Estimates, from a fitted model

For each compound: ML-estimated electron affinity [eV]; ML-estimated volume per atom [Å³ per atom]
Se3Y2 = 3.4, 27.8
CsK$_{7}$SnSbAs$_{3}$ = 1.4, 37.2
K$_{2}$RbAs = 1.2, 35.7
Ba3As2 = 1.8, 36.7
Sr$_{0.94}$Eu$_{0.06}$Se = 2.5, 30.4
Sn$_{3}$H$_{15}$C$_{5}$N$_{6}$Cl$_{17}$ = 3.5, 17.42
Pr$_{6}$GeP$_{2}$Br$_{14}$ = 3.2, 29.8